Estimated by a model fitted to DFT

Formula	System	Method	Remark	Transition level above valence band (+2/0) [eV]
corundum (Al$_{2}$O$_{3}$)	Li$_\text{i}$–H$_\text{i}$ center	surrogate hybrid DFT (HSE06)	shallow levels aren't counted	4.89